# Properties predicted by machine learning for materials that may not exist (not calculations)

ML-r2SCAN with HSE06's shift run on (Ta2O5)0.639(HfO2)0.18(TiO2)0.18 glass (remark: a learned potential made the glass; this method failed a lab check) finished: predicted optical band gap E_g from the Tauc plot = 4.5 eV
ML-r2SCAN+rVV10 run on Ia-3 La2O3(110) on Ama2 Sr2GeSe4(100), fit 4 (remark: this method failed a lab check) finished: separation work = 0.8 J/m^2
ML-r2SCAN, quasi-harmonic to first order run on Y2Cu3Ni5 (space group Ibam) finished: average linear CTE at 300 K (r2SCAN) = 12 10⁻⁶/K
ML-HSE06 + SOC run on junction between AlGaAs (62.5% Al) and In0.9375Ga0.0625As0.375P0.625 (substrate: AlAs0.25P0.75(110)) (remark: this method failed a lab check) finished: band offset CBM(In0.9375Ga0.0625As0.375P0.625) − CBM(Al0.625Ga0.375As) = -0.5 eV
ML-HSE06 run on ZrCu2SiS4 (space group I-42m), (001) slab, from the bulk band edges finished: VBM depth below vacuum = 5.4 eV
ML-r²SCAN run on SnMgP2 (space group I-42d), (001) slab, from the bulk band edges finished: VBM depth below vacuum = 5.7 eV
ML-r²SCAN run on TiY gate on a-SiO2 (remark: a learned potential made the glass) finished: rigid work of separation = 3.2 J/m^2
ML-r2SCAN+rVV10 run on (La2O3)0.361(WO3)0.639 glass (remark: a learned potential made the glass) finished: density ρ = 6.4 g/cc
ML-r2SCAN+rVV10, averaged at 300 K run on Cd2Ti2ZrSiO10 (space group C2/c) finished: average hole effective mass = 3 m_0
ML-r2SCAN+U and HSE06 run on VCsF4 (space group P2/c) finished: static ε_r = 7
ML-r²SCAN run on Re impurity in Cu at T = 900 K finished: Gibbs free energy of grain boundary segregation = -0.3 eV
ML-r²SCAN run on Mn3Zr2Sb (space group P-3m1) finished: formation energy per atom = -0.2 eV/atom